Estimates, from a fitted model

For each compound: ML-estimated Debye temperature [kelvin]; ML-estimated shear modulus [GPa]
SiPt5 = 233, 68
Nb₃Mn₀.₂Ni₀.₈ = 361, 80
PrTi₀.₂Te₁.₈Se = 199, 26
SrNi2 = 250, 32
Na₆Al₃As₄P = 289, 18
Kr₀.₉₄Na₀.₀₆ = 82.6, 2.1
Li0.88Ta3SBr3 = 179, 21
Y₃Ga₂Ni₇ = 342, 54
CoFeAs = 343, 59
As₂CoMn₂O₂Sr₂ = 262, 44
SrPtGa2 = 235, 33
Ba₀.₉Sn₀.₁Fe₂As₂ = 295, 39
NdFeSi = 308, 44
Fm-3m ErAlPd2 = 231, 36
Ba0.92Ce0.08Co13 = 367, 60
VCoSiRh = 378, 76
Sr₃Se₂.₈₂Te₀.₁₈ClO₈ = 288, 25
Ti₅Ni₀.₃₉Sb₂.₆₁ = 332, 56
Li0.075K0.225TaS2 = 221, 29
HfAg₂ = 249, 46
Tb0.6Ca0.4 = 171, 14
Sr2CuTe0.11W0.89O6 = 363, 57
GdCr₂ = 269, 33
PSi₄Au = 415, 54
Y₃Co₂Al₇ (R-3m, #166) = 453, 64
CeRh4In = 254, 55
NaMn₃Ru₄O₁₂ = 498, 69
CeAlGe3 = 265, 38
Mo₄Ga₂₀.₄₆S₀.₅₄ = 267, 49
Ca₂Mn₃As₂O₂ = 299, 45
Co3Sb2 = 321, 62
Eu₀.₉₂₁₆Sr₀.₀₃₈₄Fe₄Sb₁₁.₉₄ = 283, 53